Predictions of a model fitted to DFT for known or invented materials:

[ML-r²SCAN] Ir1 Pd4 Sb3 Sr2 (space group P-4m2): ω_p = 3.68 eV
[ML-r²SCAN] Mn1 Sc2 Si2 (space group C2/m): ω_p = 1.20 eV
[ML-r²SCAN] Nb3 Pd1 Ru1 V3 (space group Pm-3): ω_p = 3.05 eV
[ML-r²SCAN] BaNiPtMg2 (space group R3m): ω_p = 3.83 eV
[ML-r²SCAN] Os1 Re1 Si2 (space group P21): ω_p = 2.39 eV
[ML-r²SCAN] Cu3Hf4O12 (space group Im-3): ω_p = 1.00 eV
[ML-r²SCAN] Al2 Au2 Cu1 Pd6 Pt1 Y6 (space group P-6): ω_p = 3.44 eV
[ML-r²SCAN] Al4 Ca6 Fe5 Mg9 Sb12 (space group Fdd2): ω_p = 0.85 eV
[ML-r²SCAN] La3Cr8Co4Ni8Mo4 (space group P2/m): ω_p = 1.64 eV
[ML-r²SCAN] Ge1 Ru2 Zn1 (space group P4/mmm): ω_p = 6.70 eV
[ML-r²SCAN] Al1 Cu1 Zn1 (space group P4/nmm): ω_p = 8.06 eV
[ML-r²SCAN] Ba2Ni2Rh (space group R-3m): ω_p = 2.81 eV
[ML-r²SCAN] Cr1 Mn1 Pt1 Zn1 (space group F-43m): ω_p = 4.85 eV
[ML-r²SCAN] Al1 Fe4 Hf2 Sc1 (space group R-3m): ω_p = 2.54 eV
[ML-r²SCAN] Al16 Co3 Y4 (space group Pmm2): ω_p = 2.61 eV
[ML-r2SCAN+rVV10] Sc2 Te3 V1 (space group P63/mcm): ω_p = 1.48 eV
[ML-r²SCAN] Ge1 Hf1 Mn1 Ni10 Si3 (space group I4/mmm): ω_p = 2.80 eV
[ML-r²SCAN] B6 Mo2 Sn1 Sr1 Zn1 (space group Cm): r2SCAN plasma frequency = 3.12 eV
[ML-r²SCAN] CrRh (space group Cmmm): ω_p = 4.26 eV
[ML-r²SCAN] Ir5 Mn1 Mo1 Ru1 (space group Amm2): ω_p = 3.77 eV
[ML-r²SCAN] Co1 Fe2 Rh9 (space group P4/mmm): ω_p = 4.70 eV
[ML-r²SCAN] CeMn3B2 (space group P6/mmm): ω_p = 3.30 eV
[ML-r²SCAN] As3 Pd4 Sb1 Sr2 (space group Pmm2): ω_p = 3.79 eV
[ML-r²SCAN] YPdBi (yttrium palladium bismuthide) (space group P63/mmc): ω_p = 1.89 eV
[ML-r²SCAN] Ni2 Y1 Zn1 (space group Pmma): ω_p = 4.03 eV
[ML-r²SCAN] ScHf2O6 (space group P-62m): ω_p = 1.99 eV
[ML-r²SCAN] Co9 Ge1 Mg2 (space group R-3m): ω_p = 4.56 eV
[ML-r²SCAN] Ag1 As3 Ge4 (space group P-43m): ω_p = 1.63 eV
[ML-r²SCAN] Al6 Co9 Lu7 Pd6 (space group Pmc21): ω_p = 1.91 eV
[ML-r²SCAN] La2IrAg (space group P6/mmm): ω_p = 3.57 eV
[ML-r²SCAN] La3 Mg3 Ni4 (space group Amm2): ω_p = 2.68 eV
[ML-r²SCAN] Ge5 La1 N5 Rh2 Zr6 (space group Imm2): ω_p = 2.80 eV